| crystal | method | energy per unit interface area [J m⁻²] |
|---|---|---|
| HfN on CdS(000-1) | ML-r2SCAN | 0.16 |
| HfH2 on diamond(111) | ML-r2SCAN | 2.87 |
| GaN (0001) contacted by Sr$_5$Si$_3$ | ML-r2SCAN | 0.96 |
| Ta3Au on β-Ga2O3(-201) | ML-r2SCAN | -1.35 |
| AlP (001) contacted by CaGe$_2$ | ML-r2SCAN | 0.06 |
| GaAs (110) contacted by PtGe$_2$ | ML-r2SCAN | 0.77 |
| ZnO (000$\bar{1}$) contacted by ScSb | ML-r2SCAN | -3.22 |
| Cd$_2$SeTe (001) contacted by MoIr$_3$ | ML-r2SCAN | 1.55 |
| InAs (001) contacted by VRh | ML-r2SCAN | 0.52 |
| Ni2Si on AlGaN2(0001) | ML-r2SCAN | 1.99 |
| GaP (001) contacted by Ta$_2$AlC | ML-r2SCAN | 0.56 |
| c-BN (001) contacted by TiRh$_3$ | ML-r2SCAN | 3.57 |
| Ge (110) contacted by Ti$_2$AlN | ML-r2SCAN | -0.42 |
| Si (111) contacted by YB$_{12}$ | ML-r2SCAN | 1.40 |
| Cd$_2$SeTe (001) contacted by NbAu$_2$ | ML-r2SCAN | 0.94 |
| Ge (111) contacted by Sc$_5$Sn$_3$ | ML-r2SCAN | -0.30 |
| In$_2$AsP (110) contacted by YGe | ML-r2SCAN | -0.40 |
| F-terminated diamond (111) contacted by Er$_3$Si$_5$ | ML-r2SCAN | -5.12 |
| ZnS (110) contacted by TiSi | ML-r2SCAN | 0.36 |
| O-terminated diamond (111) contacted by Pt | ML-r2SCAN | -0.22 |
| TiC on β-Ga2O3(-201) | ML-r2SCAN | -2.11 |
| 3C-SiC (001) contacted by Pt$_3$Sn | ML-r2SCAN | 0.22 |
| Nb3Rh on Si(110), with segregated Pd | ML-r2SCAN | -0.20 |
| 3C-SiC (110) contacted by PdCu$_3$ | ML-r2SCAN | 1.86 |